Estimates, from a fitted model

# ML-estimated Debye characteristic temperature [K]
BaSn4: 179
Tl2Sr3: 138
GaNbSm: 267
Ta0.98Hf0.02: 255
HgYbSi: 199
MgPPd2: 243
SrCu2As1.5Sb0.5 (I4/mmm, #139): 232
Ga8RuY2: 334
Nb1.72Mn1.28: 390
AsS0.9O0.1: 176
Co6Y: 368
Ba5Cu4Bi5 (P4nc): 176
Rh2In4La5: 208
Y2Si5Pd14: 275
BaAlSi2Ni2Pd5: 278
Hg2SiO4: 227
CoMnLu2C2O10: 395
Ni2TiBeSb2: 383
Lu2Y4Si2O13: 472
TiErY: 230
LaAg0.38Cu0.02S2 (Pbcm, #57): 274
TaSrS2: 309
Ga2Cs2As3 (P21/c, #14): 178
Zr6Pt7B16: 422
Tl0.94Mo2.2V0.8Se3 (P63/m, #176): 185
Al0.3V3.7 (Pm-3n, #223): 427
CoNbSi: 557
WLu4Y7: 196
Sr3Cr2(SiO4)3: 607
SnAg2BaS2Se2: 172
cobalt diboride: 801
Cs0.88Nb3O0.22N3.78: 400